tetragonal AgAlS2 (101) covered by MgCu2-type ScNi2 (100); ML-r²SCAN+rVV10 with HSE06 band edges (remark: this method failed a lab check); Schottky barrier to the conduction band: 1.02 eV
orthorhombic scandium(III) telluride (Fddd), neutral Sc monovacancy (V_Sc), Sc-rich; ML-r²SCAN+rVV10; formation energy E_f: 5.07 eV
orthorhombic Ti2Te (Pnma), (010) surface plane; ML-r²SCAN+D4; workfunction: 3.96 eV
Ti (0001) in contact with ZrO2-terminated cubic perovskite-type BaZrO3 (001); ML-r²SCAN+rVV10 with HSE06 band edges; Schottky barrier to the conduction band: 0.57 eV
monoclinic Ac2V4WAu2O19 (C2/m); ML-DFT-r2SCAN; heat of formation: -2.36 eV/atom
tetragonal TiNi12Cu3 (P4/mmm); ML-DFT-r2SCAN; heat of formation: -0.07 eV/atom
orthorhombic As2TeSe2 (Pmma), at 300 K; ML-r²SCAN+rVV10; lattice thermal conductivity κl in the absence of isotopic disorder: 1.31 W m⁻¹ K⁻¹
TiGe2 on InAlAs2(110); ML-DFT-r2SCAN; γ_int: 1.02 J/m²
amorphous As46S22Se32; ML-r²SCAN+D3 (remark: a learned potential made the glass); predicted E_gap (excl. tail states): 1.78 eV
La4AsTe3 (Cmmm); ML-r²SCAN+rVV10; predicted bandgap: 0.00 eV
orthorhombic Ca3SiO4F2 (Pnma), at 300 K; ML-r²SCAN+U; lattice thermal conductivity κl in the absence of isotopic disorder: 2.33 W m⁻¹ K⁻¹
AlO(OH) bilayer; ML-r²SCAN+rVV10 (remark: this method failed a lab check); separation energy per unit area: 0.931 J/m²
In0.1875Ga0.8125As0.625Sb0.375/InP heterostructure, strained to In0.9375Al0.0625As (001); ML-HSE06 + spin-orbit coupling (remark: this method failed a lab check); conduction band discontinuity ΔEc (positive if higher in the second layer): 0.15 eV
amorphous Al47P24Ni21Sr8 oxide; ML-r²SCAN+rVV10 (remark: a learned potential made the glass); Young's modulus of elasticity: 90 GPa
triclinic CaVCo2O7 (P-1); ML-DFT-HSE06; total (electronic + ionic) dielectric constant: 14.7
monoclinic BaBiO3 (001) on top of hexagonal MoTe2 (0001); ML-r²SCAN+rVV10 with HSE06 band edges; valence band discontinuity ΔEv (positive if higher in the film): 0.67 eV